Compound & Functional & Remark & Electron barrier from the first layer into the second [eV] \\
\hline
β-Al$_{1.5}$In$_{0.25}$Ga$_{0.25}$O$_3$/β-In$_2$O$_3$ interface grown on β-Al$_{0.25}$Ga$_{1.75}$O$_3$(010) & an ML model of a dielectric-dependent hybrid+SOC & this method failed a lab check & -2.43 \\
β-AlGaO$_3$/β-(Al$_{0.375}$Ga$_{0.625}$)$_2$O$_3$ interface grown on β-Al$_{0.25}$In$_{0.25}$Ga$_{1.5}$O$_3$($\bar{2}$01) & an ML model of a dielectric-dependent hybrid+SOC & this method failed a lab check & -0.24 \\